Estimated by a model fitted to DFT

Calculations on a film of RhSi (110) (P2$_{1}$3) on Er (0001) (P6$_{3}$/mmc) with surrogate r2SCAN+rVV10 yield a work of separation of 3.66 J/m².

With surrogate r2SCAN+rVV10, we obtain for a film of ZrGe (010) (Pnma) on PtSb (10-10) (P6$_{3}$/mmc) a work of separation of 1.66 J/m².

Calculations on a film of Li$_{2}$AgSb (100) (F-43m) on HgCdTe$_{2}$ (001) (P-4m2) [zincblende (100)] with surrogate r2SCAN+rVV10 yield a work of separation of 0.99 J/m².

Calculations on a film of NbGe$_{2}$ (10-11) (P6$_{2}$22) on CaAgAs (10-10) (P-62m) with surrogate r2SCAN+rVV10 (remark: this method failed a lab check: work of separation) yield a work of separation of 1.81 J/m².

Calculations on Pm-3m VTc(110) on I4/m Nb5Te4(100) with surrogate r2SCAN+rVV10 yield a work of separation of 1.55 J/m².

With surrogate r2SCAN+rVV10, we obtain for a film of Ir$_{3}$Si (101) (I4/mcm) on Pd$_{3}$Te$_{2}$ (010) (Cmcm) a work of separation of 2.61 J/m².

Calculations on a film of Nb (110) (Im-3m) on GaN (10-10) (P6$_{3}$mc) with surrogate r2SCAN+rVV10 (remark: this method failed a lab check: work of separation) yield a work of separation of 3.17 J/m².

With surrogate r2SCAN+rVV10, we obtain for a film of TiIr$_{3}$ (111) (Pm-3m) on ScAs (100) (Fm-3m) a work of separation of 2.79 J/m².

Calculations on a film of Cr$_{2}$AlC (0001) (P6$_{3}$/mmc) on Cu$_{3}$VS$_{4}$ (110) (P-43m) with surrogate r2SCAN+rVV10 (remark: this method failed a lab check: work of separation) yield a work of separation of 2.77 J/m².

Calculations on Cmcm YGe(010) on P63/mmc Ti2AlN(0001) with surrogate r2SCAN+rVV10 yield a work of separation of 3.37 J/m².

Calculations on a film of SiC (110) (F-43m) on Hg$_{3}$S$_{2}$Cl$_{2}$ (100) (I2$_{1}$3) with surrogate r2SCAN+rVV10 yield a work of separation of 1.74 J/m².

With surrogate r2SCAN+rVV10, we obtain for a film of Zr$_{5}$Al$_{3}$C (10-10) (P6$_{3}$/mcm) on Ba$_{2}$MgWO$_{6}$ (100) (Fm-3m) (remark: this method failed a lab check: work of separation) a work of separation of 2.38 J/m².

Calculations on P3̄m1 Mg₃Sb₂(101̄1)/I222 Ag₂BaSnSe₄(010) with surrogate r2SCAN+rVV10 yield a work of separation of 0.43 J/m².

With surrogate r2SCAN+rVV10, we obtain for a film of TaTe$_{2}$ (20-1) (C2/m) on YCu$_{5}$ (10-10) (P6/mmm) a work of separation of 1.61 J/m².

Calculations on a film of Mo$_{2}$B (101) (I4/mcm) on ThN (100) (Fm-3m) with surrogate r2SCAN+rVV10 yield a work of separation of 3.27 J/m².

With surrogate r2SCAN+rVV10, we obtain for Pm-3n Mo3Si(111) on R3m InSe(0001) (remark: this method failed a lab check: work of separation) a work of separation of 1.88 J/m².

Calculations on a film of Ag (111) (Fm-3m) on InOF (100) (Fddd) with surrogate r2SCAN+rVV10 (remark: this method failed a lab check: work of separation) yield a work of separation of 1.11 J/m².

With surrogate r2SCAN+rVV10, we obtain for a film of Nb$_{3}$Au (100) (Pm-3n) on KF (100) (Fm-3m) (remark: this method failed a lab check: work of separation) a work of separation of 0.94 J/m².

With surrogate r2SCAN+rVV10, we obtain for a film of Fe (111) (Im-3m) on As$_{2}$Te$_{3}$ (100) (C2/m) (remark: this method failed a lab check: work of separation) a work of separation of 2.7 J/m².

Calculations on a film of TaNi$_{2}$ (112) (I4/mmm) on LaS (100) (Fm-3m) with surrogate r2SCAN+rVV10 yield a work of separation of 2.3 J/m².

With surrogate r2SCAN+rVV10, we obtain for a film of IrSb$_{3}$ (110) (Im-3) on RuSi (110) (P2$_{1}$3) a work of separation of 2.59 J/m².

With surrogate r2SCAN+rVV10, we obtain for Imma BaPbO3(100) on Fm-3m MgO(100) a work of separation of 0.87 J/m².

Calculations on I4/mmm Gd2BiO2(101) on R-3m LiPb(10-11) with surrogate r2SCAN+rVV10 yield a work of separation of 1.13 J/m².

Calculations on a film of Ni$_{3}$P (110) (I-4) on SnSe (010) (Cmcm) with surrogate r2SCAN+rVV10 (remark: this method failed a lab check: work of separation) yield a work of separation of 1.27 J/m².

With surrogate r2SCAN+rVV10, we obtain for a film of Hf$_{2}$Ge (101) (I4/mcm) on Nb$_{4}$N$_{5}$ (100) (I4/m) a work of separation of 3.18 J/m².

Calculations on Pnma HfSi(110) on Pnma Na2S5(011) with surrogate r2SCAN+rVV10 (remark: this method failed a lab check: work of separation) yield a work of separation of 1.82 J/m².

Calculations on a film of Ca (110) (Fm-3m) on MoP (10-10) (P-6m2) with surrogate r2SCAN+rVV10 yield a work of separation of 2.86 J/m².

Calculations on a film of Pd$_{3}$Te$_{2}$ (010) (Cmcm) on ZnSnAs$_{2}$ (110) (I-42d) with surrogate r2SCAN+rVV10 (remark: this method failed a lab check: work of separation) yield a work of separation of 1.17 J/m².

With surrogate r2SCAN+rVV10, we obtain for a film of MoP (10-11) (P-6m2) on BaCu$_{2}$Se$_{2}$ (001) (Pnma) (remark: this method failed a lab check: work of separation) a work of separation of 2.2 J/m².

Calculations on P63/mmc Mg(10-10) on P42/mnm MgTa2O6(101) with surrogate r2SCAN+rVV10 (remark: this method failed a lab check: work of separation) yield a work of separation of 0.95 J/m².

With surrogate r2SCAN+rVV10, we obtain for a film of MoSi$_{2}$ (001) (I4/mmm) on GaN (110) (F-43m) (remark: this method failed a lab check: work of separation) a work of separation of 2.93 J/m².

Calculations on a film of Hf$_{5}$Te$_{4}$ (110) (I4/m) on YSi (010) (Cmcm) with surrogate r2SCAN+rVV10 yield a work of separation of 1.19 J/m².